Surrogate-model predictions

Formula; Method; Remark; Result
cubic ScAl3 (100)/trigonal CaCd2Sb2 (0001) stack; ML-predicted r2SCAN+rVV10; this method failed a lab check: work of separation; ideal work of separation (W_sep) 1.3 J/m^2
Pm-3m FeRh(110) on P4/mbm Mo3B2(201); ML-predicted r2SCAN+rVV10; -; ideal work of separation (W_sep) 4.71 J/m^2
tetragonal Ni3P (100)/orthorhombic ZrGe2 (010) stack; ML-predicted r2SCAN+rVV10; -; ideal work of separation (W_sep) 3.31 J/m^2
cubic NaF (100)/PbFCl-type BaHBr (001) stack; ML-predicted r2SCAN+rVV10; -; ideal work of separation (W_sep) 0.25 J/m^2
P42/mnm IrO2(100) on P2/c Lu2WO6(101); ML-predicted r2SCAN+rVV10; this method failed a lab check: work of separation; ideal work of separation (W_sep) 2.51 J/m^2
1T-PtTe2 (0001)/monoclinic LaNbO4 (110) stack; ML-predicted r2SCAN+rVV10; this method failed a lab check: work of separation; ideal work of separation (W_sep) 0.43 J/m^2
tetragonal NbPd3 (112)/A15 Nb3Te (110) stack; ML-predicted r2SCAN+rVV10; -; ideal work of separation (W_sep) 4.4 J/m^2
Pm-3m YPt3(111) on Immm Li2PdO2(011); ML-predicted r2SCAN+rVV10; this method failed a lab check: work of separation; ideal work of separation (W_sep) 1.51 J/m^2
Fm-3m VN(100) on P42/n Nb3Si(100); ML-predicted r2SCAN+rVV10; -; ideal work of separation (W_sep) 2.84 J/m^2
Fm-3m ScB12(111) on P4/nmm CaHCl(001); ML-predicted r2SCAN+rVV10; this method failed a lab check: work of separation; ideal work of separation (W_sep) 0.32 J/m^2
bcc Mo (111)/tetragonal CuGaS2 (110) stack; ML-predicted r2SCAN+rVV10; this method failed a lab check: work of separation; ideal work of separation (W_sep) 2.57 J/m^2
C49 ZrSi2 (001)/hexagonal V2AlC (0001) stack; ML-predicted r2SCAN+rVV10; -; ideal work of separation (W_sep) 4.28 J/m^2
hcp Os (10-10)/L10 MnPt (001) stack; ML-predicted r2SCAN+rVV10; -; ideal work of separation (W_sep) 5.11 J/m^2
B2 PrMg (110)/hexagonal Ti (10-11) stack; ML-predicted r2SCAN+rVV10; -; ideal work of separation (W_sep) 2.5 J/m^2
Fe (110) coating on MoN (10−11) (δ-MoN structure); ML-predicted r2SCAN+rVV10; this method has passed no lab check, and failed one on pairs that react; separation work 4 J/m^2
hexagonal VB2 (10-11)/cubic LaSn3 (111) stack; ML-predicted r2SCAN+rVV10; -; ideal work of separation (W_sep) 1.82 J/m^2
tetragonal NbAs (001)/tetragonal BaTe3 (001) stack; ML-predicted r2SCAN+rVV10; this method failed a lab check: work of separation; ideal work of separation (W_sep) 1.96 J/m^2
orthorhombic Cr3C2 (001)/cubic KCl (100) stack; ML-predicted r2SCAN+rVV10; this method failed a lab check: work of separation; ideal work of separation (W_sep) 0.48 J/m^2
tetragonal Ni2B (101)/hexagonal MoSe2 (0001) stack; ML-predicted r2SCAN+rVV10; this method failed a lab check: work of separation; ideal work of separation (W_sep) 1.07 J/m^2
orthorhombic Nb3B4 (001)/TaN (10-11) (P-6m2) stack; ML-predicted r2SCAN+rVV10; -; ideal work of separation (W_sep) 3.83 J/m^2
tetragonal MgF2 (110)/chalcopyrite ZnSnSb2 (100) stack; ML-predicted r2SCAN+rVV10; -; ideal work of separation (W_sep) 0.23 J/m^2
hexagonal Zn (0001)/trigonal La2O2Se (01-11) stack; ML-predicted r2SCAN+rVV10; this method failed a lab check: work of separation; ideal work of separation (W_sep) 0.64 J/m^2
orthorhombic YGe (001)/orthorhombic NiGe (011) stack; ML-predicted r2SCAN+rVV10; -; ideal work of separation (W_sep) 2.11 J/m^2
TiO2 (101) (P42/mnm)/orthorhombic YFeO3 (110) stack; ML-predicted r2SCAN+rVV10; -; ideal work of separation (W_sep) 2.17 J/m^2